ML-r²SCAN predicts that the (202̄1) surface plane of SrKAs [P6̄2m] has an E_surf of 0.52 J/m^2.